ML-r²SCAN gives ErZn12 on InGaP2(110) an interface energy E_int of 0.57 J m⁻².
ML-r²SCAN+rVV10 predicts that Cu(111) bonded to MoB₂(101̄4) (rhombohedral MoB₂ structure) (remark: this method failed a lab check) has a work of separation W_sep of 3.24 J m⁻².
ML-r²SCAN gives the ZnO(0001)–V₃Rh interface an interface energy E_int of -0.85 J m⁻².
ML-HSE06 predicts that Ca₂MgB₂O₁₂H₁₂ [No. 2] has an estimated bandgap of 6.67 eV.
ML-r²SCAN with HSE06's shift gives amorphous Si60B40 oxynitride with 29% N (remark: a learned potential made the glass; this method failed a lab check) an estimated optical gap E_opt from Tauc extrapolation of 5.49 eV.
ML-r²SCAN+rVV10 with HSE06 band edges predicts that I4/mmm Th2N2Te(101) on P42/mnm GeO2(100) has a valence band offset ΔEv (positive if lower in GeO₂) of 4.12 eV.
ML-r²SCAN+rVV10 with HSE06 band edges predicts that the tetragonal Rb₂HgO₂(001)/cubic YNiBi(110) heterojunction has a valence band offset ΔEv (positive if lower in YNiBi) of -2.21 eV.
ML-r²SCAN gives Hf11RuN16 [P2] an E_form of -1.65 eV per atom.
an ML model of a learned potential gives Te₀.₇Si₀.₂₄Se₀.₀₆ glass a volumetric mass density of 4.52 g/cm3.
ML-HSE06 gives Mo₄Mg₃Lu₃ [No. 160] an estimated bandgap of 0.00 eV.
ML-r²SCAN gives dilute-limit Ga incorporation in face-centered cubic Ru an enthalpy of solution from the pure element of -0.33 eV.
ML-r²SCAN predicts that Ni₂MgGe₂ [No. 162] has a bulk resistivity at room temperature of 13.4 μΩ·cm.
ML-r²SCAN predicts that CaZnOTe [P63mc] has an E_form of -1.82 eV per atom.
ML-r²SCAN+U predicts that Cr₄BaO₈ [No. 164] has an E_form of -2.35 eV per atom.
ML-r²SCAN gives Mn5B3 [P-1] an estimated bandgap of 0.00 eV.
ML-r²SCAN+rVV10 with HSE06 band edges gives Pnma SnS(100) on C2/m Ga2O3(100), fit 2 a valence band offset ΔEv (positive if lower in Ga₂O₃) of 3.11 eV.
ML-r²SCAN+rVV10 predicts that monolayer antimonene on a Ti(0001) electrode has a Wad (unrelaxed) of 2.21 J m⁻².
ML-r²SCAN gives Ba₃TeO₆ [No. 14] an E_form of -2.49 eV per atom.
ML-r²SCAN+rVV10 gives Ca₄AsPI₂ [No. 7] an estimated bandgap of 2.01 eV.
ML-HSE06+SOC predicts that the interface of InAs with In₀.₆₂₅Ga₀.₃₇₅P (substrate: Ge(110)) (remark: this method failed a lab check) has a conduction band offset ΔEc (positive if lower in InAs) of 0.66 eV.
ML-HSE06 predicts that LaTlSeS [No. 166] has an estimated bandgap of 2.33 eV.
ML-r²SCAN with HSE06 band edges predicts that Pd2B on O-terminated diamond(001) (remark: this method failed a lab check) has an n-type SBH of 2.85 eV.
ML-HSE06 predicts that VTlKPH₄O₈ [No. 11] has an E_form of -1.74 eV per atom.
ML-r²SCAN predicts that LiIn3F6 [Fm-3m] has a me* of 0.68 m_0.